These calculated values have been blurred a little, so none is exact

Within approximate HSE06, a carbon atom occupying a nitrogen site next to a gallium atom occupying an aluminum site in w-AlN is found to have an association energy for C_N(0) + Ga_Al(0) → C_N–Ga_Al(0) of 0.28 eV.
Within approximate HSE06, Sr occupying one Zr site and a vacancy on the O sublattice side by side in monoclinic ZrO2 is found to have a fixed-charge binding energy for Sr_Zr(-2) + v_O(0) → Sr_Zr–v_O(-2) of 0.53 eV.
Li on Mg's site next to a vacancy of Mg in rock-salt MgO was studied in approximate HSE06, where its -1/-2 level below the conduction band minimum equals 4.82 eV.
Within approximate HSE06, substitutional P on the C site paired with a single S atom replacing C at nearest-neighbour distance in 4H-SiC is found to have a binding energy (positive if they attract) (P_C(+1) + S_C(0) + e⁻ → P_C–S_C(0)) of -0.15 eV.
Within approximate HSE06, Cu_i [+1] in Al2O3 (C2/m) (θ-phase) is found to have a kinetic barrier to long-range diffusion (along [0 1 0]) of 0.29 eV.
Within approximate HSE06, an extra F atom between lattice sites and F occupying one O site side by side in bixbyite In2O3 (remark: F_i can rearrange into a lower defect) is found to have a binding energy when E_F lies at the conduction band's bottom of 0.8 eV.
Hf on Si's site next to N on O's site in α-quartz SiO2 was studied in approximate HSE06 (remark: Hf_Si–N_O(+3) may not be converged), where its transition level above valence band (+3/+2) equals 0.07 eV.
Within approximate HSE06, a complex of substitutional Sn on the Ga sublattice and Zn substituting for Ga in zinc-blende GaAs is found to have an energy released by the reaction Sn_Ga(+1) + Zn_Ga(-1) → Sn_Ga–Zn_Ga(0) of 0.13 eV.
Within approximate HSE06, a nearest-neighbor pair of O at a N site and N at an O site in Si2N2O (Cmc21) is found to have a charge-neutral pair binding energy of 3.2 eV.
Within approximate HSE06, P on Se's site next to Ta on W's site in bulk 2H-WSe2 is found to have a binding energy of the pair in charge state -2 of -1.02 eV.
Within approximate r2SCAN, the N interstitial in fcc Ni is found to have a kinetic barrier to long-range diffusion (in all three dimensions) of 1.6 eV.
The Si-on-B substitution directly beside the Al-on-B substitution in hexagonal BN was studied in approximate HSE06, where its +1/0 level relative to the VBM equals 3.12 eV.